Dy12Os2Se7S9 (P4/mmm, no. 123) was studied in ML-r2SCAN, where its bulk modulus equals 83 GPa.
The (001) surface of KGa3Zr3Te3 (Immm, no. 71) was studied in ML-r²SCAN+rVV10, where its work function equals 1.6 eV.
Within ML-r2SCAN, the (10-12) surface of Mo4OsW3C8 (P6_3/mmc, no. 194) is found to have a surface energy of 3.5 J/m².
Within ML-r²SCAN+U, ZnNiScO4 (C2/c, no. 15) is found to have a mean electron effective mass of 1.2 electron masses.
Cd3Sb2Te6 (C2/m, no. 12) was studied in ML-r2SCAN, where its bulk modulus equals 37 GPa.
In2GaAlO6 (Cm, no. 8) was studied in ML-r2SCAN, where its mean electron effective mass equals 0.3 electron masses.
Within ML-r²SCAN+rVV10 with HSE06 band edges, dicalcium germanide (001) with a tin monoxide (001) overlayer is found to have a valence offset (film less substrate) of -0.4 eV.
AgInGeO4 (I-4, no. 82) was studied in ML-r²SCAN+rVV10, where its mean lattice thermal conductivity with one isotope of each element at 300 K by the Boltzmann equation in r2SCAN equals 1.6 W/(m K).
Se on the Zn site (Se_Zn) in ZnCd3Se4 (Pmn2_1, no. 31) (in the growth limit that most favours this defect) was studied in ML-r²SCAN+rVV10 with HSE06 band edges (remark: further charges may be stable), where its formation energy with Fermi level in mid gap equals 1.5 eV.
Within ML-r²SCAN+rVV10 with HSE06 band edges, Sb on the Ga site (Sb_Ga) in GaAlSb2 (R3m, no. 160) (remark: further charges may be stable) is found to have a transition level above valence band (+1/0) of 0.8 eV.
K2Cr2SnS6 (P2/m, no. 10) (temperature: 300) was studied in ML-r2SCAN, where its mean lattice thermal conductivity with one isotope of each element at 300 K by the Boltzmann equation in r2SCAN equals 5 W/(m K).
Within ML-r2SCAN, V14MoRu (P4/mmm, no. 123) is found to have a bulk modulus of 196 GPa.
PdNb3O9 (Cc, no. 9) was studied in ML-r2SCAN, where its bulk modulus equals 110 GPa.
Within ML-r²SCAN+rVV10, CaRh4Ga6 (P-6m2, no. 187) (remark: without LO-TO splitting) is found to have a highest zone-center phonon frequency of 239 cm⁻¹.
Within ML-r2SCAN, a neutral vacancy on the Zr sublattice (V_Zr) in LuCuZrS4 (Imma, no. 74) (Zr-rich limit) is found to have a formation energy of 7.9 eV.
A neutral vacancy on the H sublattice (V_H) in YIrH6 (R-3m, no. 166) (H-rich limit) was studied in ML-r2SCAN, where its formation energy equals 0.8 eV.
Within ML-r2SCAN, V6PdAs (Pm-3, no. 200) is found to have a mean linear thermal expansion at 300 K of 9 ppm/K.
Within ML-r²SCAN with HSE06 band edges, interstitial Cu in CuInS2 (I-42d) (in the growth that favours it most) (remark: further charges may be stable) is found to have a formation energy with Fermi level in mid gap of 1.1 eV.
AlAs0.75Sb0.25/In0.8125Al0.0625Ga0.125As0.5P0.5 on InP(110) was studied in ML-HSE06 + SOC (remark: this method failed a lab check), where its electron barrier from the first layer into the second equals -0.6 eV.
Within ML-r2SCAN, the (10-11) surface of Ca3Pd7Al2 (R-3m, no. 166) is found to have a work function of 3.1 eV.
Within ML-HSE06, Cl incorporated on the O sublattice (Cl_O) in SrCd7O8 (P3m1, no. 156) (remark: further charges may be stable) is found to have a transition level above valence band (+1/0) of 1.4 eV.
Within ML-r²SCAN+rVV10, amorphous In16Ge25Se59 (remark: a learned potential made the glass) is found to have a formation energy of -0.3 eV/atom.
Within ML-r2SCAN, Fe2Co2Al7 (I4/mmm) is found to have a plasma frequency of 2.9 eV.
F-43m ScPtSb(110) on Im-3m Ta(110), fit 4 was studied in ML-r²SCAN+rVV10 (remark: this method failed a lab check), where its work of separation equals 3.3 J/m².